These notes report only estimates from a machine-learned model of what the named methods would give, not calculations or measurements. Some random noise has been added.

For Sb(0001) on tugarinovite-structured MoO$_{2}$(010) with oxygen at an areal density of 8.4 nm^-2 between them (remark: not checked against measurements), estimated r²SCAN gives the relaxed work of separation (impurity left on the energetically preferred surface) as 0.3 J/m².
Here the relaxed adhesion energy (work per area to split the interface, minimized over which surface keeps the impurity) for tungsten carbide-structured MoC(10$\bar{1}$0) coated with Au(111), with a sheet density of 8.9e14 nitrogen atoms per cm² at the boundary (remark: not checked against measurements) is given by estimated r²SCAN as 0.4 J/m².
We consider Pd(001) deposited over sulfur impurities at 3.4e14 cm⁻² on lithiophosphate-structured Li$_{3}$PO$_{4}$(010) (remark: this method failed a lab check: a work of adhesion's change between two substrates), for which the estimated r²SCAN+rVV10 relaxed interfacial work of separation is 0.5 J/m².
The estimated r²SCAN+rVV10 number for the interfacial work of separation (both surfaces relaxed, impurity retained by the one that binds it more strongly) of Nb(110) on anti-CdI2-structured Ta$_{2}$C(0001) with carbon at a dose of 3.0e14 cm^-2 between them (remark: this method has passed no lab check, and failed one on pairs that react) is 5.8 J/m².
For reference, the estimated r²SCAN+rVV10 relaxed interfacial work of separation for the Ni(111)/TaN(001) (rock salt type) boundary decorated with a sheet density of 4.2e14 hydrogen atoms per cm² (remark: this method has passed no lab check, and failed one on pairs that react) is 3.2 J/m².
We consider Pd(111) on wurtzite-structured ZnO(10$\bar{1}$0) with fluorine at 0.47 monolayer coverage where the two meet (remark: this method failed a lab check: a work of adhesion's change between two substrates), for which the estimated r²SCAN+rVV10 interfacial work of separation is 1.1 J/m².
For the Cu(111)-on-lithium metasilicate-structured Li$_{2}$SiO$_{3}$(100) interface carrying carbon at 10.7 atoms per nm² (remark: this method failed a lab check: a work of adhesion's change between two substrates), the estimated r²SCAN+rVV10 film-substrate work of separation (including relaxation, with the impurity remaining on the surface where it is more stable) is 0.32 J/m².
Result for the Au(111)-on-BaO-ended cubic perovskite-structured BaZrO$_{3}$(001) interface carrying 10.8 atoms/nm² of fluorine (remark: not checked against measurements), estimated r²SCAN level, relaxed adhesion energy (work per area to split the interface, minimized over which surface keeps the impurity): 0.4 J/m².
Next is Sn(100) on rock salt-structured KCl(001) with an amount of zirconium equivalent to 0.75 ML between them (remark: this method failed a lab check: a work of adhesion's change between two substrates), where estimated r²SCAN+rVV10 puts the interfacial work of separation at 0.35 J/m².
For Fe(110) bonded to monoclinic tungsten trioxide-structured WO$_{3}$(001) with nitrogen at 0.22 monolayer coverage in between (remark: not checked against measurements), the estimated r²SCAN relaxed separation work is about 1.8 J/m².
With exchange and correlation described by estimated r²SCAN, the relaxed separation work for the Ag(001)/tugarinovite-structured WO$_{2}$(111) boundary decorated with oxygen impurities at 1.8e14 cm⁻² (remark: not checked against measurements) is 0.8 J/m².
